Surrogate-model predictions

estimated r2SCAN+rVV10 predicts that Zr3AlN(001) on top of Nb4O5(201) has a work of interfacial separation of 2.93 J/m2.
estimated r2SCAN+rVV10 predicts that Pm-3m CsCl(100) on R-3m CuGaO2(01-12) has a work of interfacial separation of 0.61 J/m2.